Surrogate-model predictions

- orthorhombic perovskite SrNbO$_3$ (101) grown on cubic LaPt$_2$ (100): ML-predicted r²SCAN+rVV10 work of separation 2.55 J/m²
- tetragonal BaZrN$_2$ (001) grown on cubic Cu$_3$TaSe$_4$ (100): ML-predicted r²SCAN+rVV10 work of separation 1.26 J/m²
- Ni (111)/NiGe (111): ML-predicted r²SCAN+rVV10 (remark: this method has passed no lab check, and failed one on pairs that react) work of separation 3.48 J/m²
- Pnma HfSi(001) on I41md TaAs(103): ML-predicted r²SCAN+rVV10 work of separation 2.1 J/m²
- orthorhombic PdSi (101) grown on tetragonal Ta$_4$N$_5$ (100): ML-predicted r²SCAN+rVV10 work of separation 2.21 J/m²
- Mn5Si3-type Ti$_5$Si$_3$ (0001) grown on MAX-phase V$_2$GaC (0001): ML-predicted r²SCAN+rVV10 work of separation 4.75 J/m²
- Fm-3m Rh(111) on Fm-3m PtIn2(111): ML-predicted r²SCAN+rVV10 work of separation 2.74 J/m²
- B1 MgO (100) grown on wurtz-stannite AgCd$_2$GaS$_4$ (100): ML-predicted r²SCAN+rVV10 work of separation 0.48 J/m²
- cubic PdCu$_3$ (110) grown on tetragonal CuInSe$_2$ (101): ML-predicted r²SCAN+rVV10 (remark: this method failed a lab check: work of separation) work of separation 1.7 J/m²
- I4/mmm Bi2O2Se(103) on F-43m LiZnP(110): ML-predicted r²SCAN+rVV10 work of separation 0.76 J/m²
- hexagonal ZrNi$_3$ (10$\bar{1}$0) grown on rhombohedral MgCN$_2$ (01$\bar{1}$2): ML-predicted r²SCAN+rVV10 (remark: this method failed a lab check: work of separation) work of separation 1.16 J/m²
- tetragonal Ta$_3$B$_2$ (110) grown on orthorhombic AuSn$_4$ (001): ML-predicted r²SCAN+rVV10 work of separation 3.06 J/m²
- Fm-3m Pt(100) on Fd-3m C(110): ML-predicted r²SCAN+rVV10 (remark: this method failed a lab check: work of separation) work of separation 4.68 J/m²
- cubic LaCd (110) grown on L12 TmIn$_3$ (110): ML-predicted r²SCAN+rVV10 work of separation 1.88 J/m²
- hexagonal HfB$_2$ (10$\bar{1}$1) grown on cubic ScAl$_3$ (110): ML-predicted r²SCAN+rVV10 work of separation 3.01 J/m²
- Pmmn Ag3Sn(100) on P-3m1 TiTe2(0001): ML-predicted r²SCAN+rVV10 work of separation 0.66 J/m²
- face-centered cubic Pd (100) grown on orthorhombic CaZrO$_3$ (001): ML-predicted r²SCAN+rVV10 (remark: this method failed a lab check: work of separation) work of separation 1.53 J/m²
- cubic ScSb (100) grown on orthorhombic CoB (001): ML-predicted r²SCAN+rVV10 work of separation 2.48 J/m²
- Mo (110)/ZnF$_2$ (110): ML-predicted r²SCAN+rVV10 (remark: this method failed a lab check: a work of adhesion's change between two substrates) work of separation 1.04 J/m²
- I-42d MgGeAs2(100) on Fm-3m SnF3(111): ML-predicted r²SCAN+rVV10 work of separation 1.03 J/m²
- I4/m Zr5Te4(100) on Pna21 CdP2(100): ML-predicted r²SCAN+rVV10 (remark: this method failed a lab check: work of separation) work of separation 0.44 J/m²
- MAX-phase Zr$_2$InN (0001) grown on cubic CoAl (110): ML-predicted r²SCAN+rVV10 work of separation 4.33 J/m²
- face-centered cubic Al (110) grown on monoclinic Pt$_6$Si$_5$ (001): ML-predicted r²SCAN+rVV10 work of separation 2.8 J/m²
- monoclinic CuAl (001) grown on cubic NbO (100): ML-predicted r²SCAN+rVV10 work of separation 2.91 J/m²
- pyrite-type PtAs$_2$ (100) grown on stannite-type Cu$_2$CdGeTe$_4$ (001): ML-predicted r²SCAN+rVV10 work of separation 0.97 J/m²
- D019 Ti$_3$Al (20$\bar{2}$1) grown on palmierite-type Ba$_3$V$_2$O$_8$ (01$\bar{1}$5): ML-predicted r²SCAN+rVV10 (remark: this method failed a lab check: work of separation) work of separation 2.11 J/m²
- rock-salt NbN (100) grown on rhombohedral MoB$_2$ (01$\bar{1}$2): ML-predicted r²SCAN+rVV10 work of separation 2.95 J/m²
- tetragonal Fe$_2$B (001) grown on monoclinic HfO$_2$ (10$\bar{1}$): ML-predicted r²SCAN+rVV10 (remark: this method failed a lab check: work of separation) work of separation 1.68 J/m²
- tetragonal Hf$_3$Si$_2$ (100) grown on monoclinic As$_2$Te$_3$ (201): ML-predicted r²SCAN+rVV10 (remark: this method failed a lab check: work of separation) work of separation 2.36 J/m²
- Fm-3m Cu(100) on Pm-3m CsCl(110): ML-predicted r²SCAN+rVV10 (remark: this method failed a lab check: work of separation) work of separation 0.44 J/m²
- Pmmn Cu3Al(100) on P-6m2 GaSe(0001): ML-predicted r²SCAN+rVV10 (remark: this method failed a lab check: work of separation) work of separation 0.34 J/m²
- cubic BaO (100) grown on trigonal CaMg$_2$Sb$_2$ (0001): ML-predicted r²SCAN+rVV10 work of separation 1.09 J/m²